Estimates, from a fitted model

# ML-estimated band gap [eV]
ordered Cd0.75Mg0.25Se, 2.28
Gd4Zr(SO)4, 2.28
Ca0.28Mn0.72SiN2 (Pna2_1), 3.34
BaLi2Sn0.8Si0.2S4, 3.20
BaErAg0.98Cu0.02Se3, 2.08
EuCdGeTe4, 1.36
PrInSe3, 1.20
Kr0.92Re0.08, 7.70